These calculated values have been blurred a little, so none is exact

Q: What does approximate HSE06 give for interstitial O adjacent to Ge incorporated on the Y sublattice in cubic yttrium oxide (remark: Ge_Y–O_i(-1) is lower with its parts further apart)?
A: The binding energy (positive if they attract) (Ge_Y(+1) + O_i(-2) → Ge_Y–O_i(-1)) is 0.68 eV.

Q: What does approximate HSE06 give for interstitial Cl adjacent to Sb at a substitutional site in silicon (Si) (remark: Sb_Si–Cl_i(+2) is lower with its parts further apart)?
A: The binding energy (positive if they attract) (Fermi level at the valence band's top) is -0.25 eV.

Q: What does approximate HSE06 give for S on O's site next to a vacancy of Ga in beta-Ga2O3 (C2/m) (remark: S_O–v_Ga(+5) may not be converged; S_O–v_Ga can rearrange into a lower defect; S_O(+4) may not be converged; the host may rearrange around S_O(+4); v_Ga(+1) can rearrange into a lower defect; the host may rearrange around v_Ga(+1); v_Ga can rearrange into a lower defect)?
A: The binding energy (positive if they attract) (S_O(+4) + v_Ga(+1) → S_O–v_Ga(+5)) is 7.81 eV.

Task: estimate the approximate HSE06 result for an O monovacancy adjacent to Sc incorporated on the Hf sublattice in polar orthorhombic hafnium oxide (Pca21, no. 29).
Answer: binding energy (positive if they attract) (Sc_Hf(-1) + v_O(-2) → Sc_Hf–v_O(-3)) -0.34 eV

Task: estimate the approximate HSE06 result for a P monovacancy adjacent to N incorporated on the P sublattice in gallium phosphide (GaP) (remark: N_P–v_P can rearrange into a lower defect; v_P can rearrange into a lower defect).
Answer: binding energy (positive if they attract) (N_P(0) + v_P(+1) → N_P–v_P(+1)) 0.13 eV

Task: estimate the approximate HSE06 result for interstitial Ga adjacent to Zn incorporated on the Ga sublattice in gallium nitride (GaN) (remark: Zn_Ga–Ga_i(+2) has rearranged away from the named sites).
Answer: binding energy (positive if they attract) (Fermi level at the valence band's top) 3.12 eV

Q: What does approximate HSE06 give for Si incorporated on the B sublattice adjacent to Si incorporated on the B sublattice in boron nitride (BN) (F-43m, no. 216)?
A: The binding energy (positive if they attract) (Si_B(+1) + Si_B(+1) → Si_B–Si_B(+2)) is -0.82 eV.

Q: What does approximate HSE06 give for Cl on C's site next to a vacancy of Si in 4H-SiC (P63mc) (remark: v_Si can rearrange into a lower defect)?
A: The binding energy (positive if they attract) (Cl_C(+3) + v_Si(-1) → Cl_C–v_Si(+2)) is 4.67 eV.

Q: What does approximate HSE06 give for N incorporated on the O sublattice adjacent to C incorporated on the O sublattice in alpha-alumina (R-3c, no. 167)?
A: The binding energy (positive if they attract) (C_O(0) + N_O(-1) → C_O–N_O(-1)) is 0.92 eV.

Task: estimate the approximate HSE06 result for Y incorporated on the Hf sublattice adjacent to Si on the Hf site in hafnon (hafnium silicate).
Answer: binding energy (positive if they attract) (between neutral defects) 1.51 eV

Q: What does approximate HSE06 give for a N monovacancy adjacent to B incorporated on the Si sublattice in sinoite (disilicon dinitride oxide) (remark: B_Si–v_N can rearrange into a lower defect; v_N can rearrange into a lower defect)?
A: The binding energy (positive if they attract) (B_Si(-1) + v_N(-1) → B_Si–v_N(-2)) is -0.9 eV.

Task: estimate the approximate HSE06 result for Ga on Si's site next to Hf on Si's site in alpha-quartz SiO2 (P3221) (remark: Ga_Si–Hf_Si(-1) is lower with its parts further apart).
Answer: binding energy (positive if they attract) (Ga_Si(-1) + Hf_Si(0) → Ga_Si–Hf_Si(-1)) 0.18 eV

Q: What does approximate HSE06 give for Si incorporated on the Hf sublattice adjacent to N incorporated on the O sublattice in HZO (HfZrO4) (Pc, no. 7) (an ordered alloy)?
A: The binding energy (positive if they attract) (Fermi level at mid-gap) is 0.5 eV.

Task: estimate the approximate HSE06 result for interstitial H adjacent to Mg incorporated on the Al sublattice in rhombohedral lanthanum aluminate (R-3c, no. 167).
Answer: binding energy (positive if they attract) (Mg_Al(-1) + H_i(-1) → Mg_Al–H_i(-2)) -0.01 eV

Task: estimate the approximate HSE06 result for N incorporated on the O sublattice adjacent to N incorporated on the O sublattice in zinc oxide (ZnO) (remark: the host may rearrange around N_O–N_O(+3); the host may rearrange around N_O(+3)).
Answer: binding energy (positive if they attract) (Fermi level at the valence band's top) 2.56 eV

Q: What does approximate HSE06 give for Sc incorporated on the Zr sublattice adjacent to Sc incorporated on the Zr sublattice in monoclinic zirconia (P21/c, no. 14)?
A: The binding energy (positive if they attract) (Sc_Zr(-1) + Sc_Zr(-1) → Sc_Zr–Sc_Zr(-2)) is 0.16 eV.

Q: What does approximate HSE06 give for Si incorporated on the Sc sublattice adjacent to N incorporated on the O sublattice in C-type scandium oxide?
A: The binding energy (positive if they attract) (N_O(+4) + Si_Sc(+1) → N_O–Si_Sc(+5)) is 0.28 eV.

Task: estimate the approximate HSE06 result for an O monovacancy adjacent to Al incorporated on the Ti sublattice in rutile titanium dioxide (P42/mnm, no. 136) (remark: sensitive to the host's soft mode).
Answer: binding energy (positive if they attract) (Al_Ti(-1) + v_O(+2) → Al_Ti–v_O(+1)) 0.15 eV

Task: estimate the approximate HSE06 result for Mg incorporated on the Zn sublattice adjacent to Hf incorporated on the In sublattice in IGZO (InGaZnO4) (P2/m, no. 10) (an ordered alloy).
Answer: binding energy (positive if they attract) (between neutral defects) -0.53 eV

Q: What does approximate HSE06 give for Sc incorporated on the Mg sublattice adjacent to N incorporated on the O sublattice in magnesium oxide (MgO)?
A: The binding energy (positive if they attract) (N_O(-1) + Sc_Mg(+1) → N_O–Sc_Mg(0)) is 1.01 eV.

Q: What does approximate HSE06 give for O incorporated on the As sublattice adjacent to Cu incorporated on the Ga sublattice in gallium arsenide (GaAs)?
A: The binding energy (positive if they attract) (between neutral defects) is 1.39 eV.

Q: What does approximate HSE06 give for a Zr monovacancy adjacent to F incorporated on the O sublattice in zircon-type ZrSiO4 (remark: the host may rearrange around v_Zr(0))?
A: The binding energy (positive if they attract) (between neutral defects) is 5.59 eV.

Q: What does approximate HSE06 give for a Mo monovacancy adjacent to F incorporated on the S sublattice in molybdenite (molybdenum disulfide) (P63/mmc, no. 194)?
A: The binding energy (positive if they attract) (F_S(0) + v_Mo(-2) → F_S–v_Mo(-2)) is 1.93 eV.

Task: estimate the approximate HSE06 result for Si incorporated on the Al sublattice adjacent to Ca incorporated on the Al sublattice in aluminum nitride (AlN).
Answer: binding energy (positive if they attract) (Ca_Al(-1) + Si_Al(+1) → Ca_Al–Si_Al(0)) 0.87 eV

Task: estimate the approximate HSE06 result for Ti on In's site next to a vacancy of O in bixbyite In2O3 (Ia-3).
Answer: binding energy (positive if they attract) (Ti_In(+1) + v_O(+2) → Ti_In–v_O(+3)) -0.18 eV

Task: estimate the approximate HSE06 result for interstitial H adjacent to Mg incorporated on the Cu sublattice in cuprous oxide (Cu2O) (Pn-3m, no. 224) (remark: the host may rearrange around Mg_Cu–H_i(0)).
Answer: binding energy (positive if they attract) (between neutral defects) 1.88 eV

Task: estimate the approximate HSE06 result for Mg at a substitutional site adjacent to Ge at a substitutional site in cubic diamond (carbon).
Answer: binding energy (positive if they attract) (Ge_C(0) + Mg_C(+1) → Ge_C–Mg_C(+1)) 1.73 eV

Q: What does approximate HSE06 give for a sulfur divacancy in 2H-tungsten disulfide?
A: The binding energy (positive if they attract) (v_S(-1) + v_S(0) → v_S–v_S(-1)) is 0.15 eV.

Q: What does approximate HSE06 give for Ta on Sn's site next to a vacancy of O in rutile SnO2 (P42/mnm)?
A: The binding energy (positive if they attract) (Fermi level at mid-gap) is -0.69 eV.

Q: What does approximate HSE06 give for an As monovacancy adjacent to Be incorporated on the Ga sublattice in CuAu-I ordered As2GaIn (an ordered alloy)?
A: The binding energy (positive if they attract) (Be_Ga(-1) + v_As(+1) → Be_Ga–v_As(0)) is 0.51 eV.

Q: What does approximate HSE06 give for Sn incorporated on the Ge sublattice adjacent to P incorporated on the Si sublattice in zinc-blende GeSi (F-43m, no. 216) (an ordered alloy) (remark: P_Si–Sn_Ge(+1) can rearrange into a lower defect; P_Si(+1) can rearrange into a lower defect; Sn_Ge(0) can rearrange into a lower defect)?
A: The binding energy (positive if they attract) (Fermi level at mid-gap) is -0.36 eV.